These calculated values have been blurred a little, so none is exact.

For a film of Ca2In on diamond(100) (remark: this method failed its lab check), we find the approximate r²SCAN with HSE06 band edges n-type Schottky barrier height to be 4.6 eV.
In approximate r2SCAN, the band offset shift (In0.5Ga0.5As − InP) associated with Cl as an interstitial at the interface of In0.5Ga0.5As on InP(001) (1.43×10¹⁴ per cm²) (remark: a nearly equal site gives another shift) is about -0.1 eV.
Evaluating the (4+/6+) CTL above the VBM for N on O's site next to interstitial F in monoclinic ZrO2 (P21/c) (remark: N_O–F_i(+6) can rearrange into a lower defect; the host may rearrange around N_O–F_i(+6); N_O–F_i(+6) may not be converged; N_O–F_i(+4) can rearrange into a lower defect; the host may rearrange around N_O–F_i(+4); N_O–F_i can rearrange into a lower defect) with approximate HSE06 gives about 0.7 eV.
The table lists the approximate r2SCAN ideal work of separation with unrelaxed surfaces for largely disordered TiZn on amorphous ZrO2 (remark: a learned potential made the glass) as about 3.27 J m⁻².
Evaluating the migration barrier in the (0 0 1) plane for migration of the Co interstitial in wurtzite gallium nitride (P6_3mc, hexagonal, +2 charge state, unpaired electrons: 3) with approximate r2SCAN gives about 1.2 eV.
According to approximate r2SCAN, the two-dimensional migration barrier ΔEm in the (0 0 1) plane (upper limit) for migration of the Ge interstitial in ordered crystalline IGZO (P2/m, monoclinic, +2 charge state) equals 1.56 eV.
Approximate HSE06 predicts the (0/2+) CTL above the VBM for the Si–Te complex (Si_{Ga}–Te_{P}) in 3C-gallium phosphide to be 1.48 eV.
For a system consisting of Sb2Te2Se on MoS2, the approximate r²SCAN+rVV10 with HSE06 band edges electron barrier from MoS2 into Sb2Te2Se is about -0.3 eV.
Approximate HSE06 puts the (0/+) CTL below the CBM for the Mg–Mo complex (Mg_{In}–Mo_{In}) in bixbyite indium oxide (remark: at or just beyond a band edge in HSE06) at -0.05 eV.
If you need the impurity transfer energy from bulk GaAs to bulk In0.25Ga0.75As for interstitial F at the In0.25Ga0.75As/GaAs(001) interface (impurity sheet density 1.56×10¹⁴ cm⁻²), approximate HSE06 gives -0.2 eV.
Estimated ΔE relative to the closest pair (lowest found, q = +1, d = 3.43 Å) for the F–Y complex (F_{O}–Y_{Al}) in α-alumina (R-3c, rhombohedral) (approximate r2SCAN): about 0.41 eV.
